Rough figures, taken from calculations and perturbed at random

## bixbyite Y2O3, Ge replacing an Y atom paired with a vacancy on the O site
approximate HSE06 results
+1/-1 charge-state transition energy above the VBM: 4.35 eV

## zircon-type HfSiO4, La_Hf substitution paired with substitutional phosphorus on the silicon sublattice
approximate HSE06 results
transition level above valence band (+1/0): -0.35 eV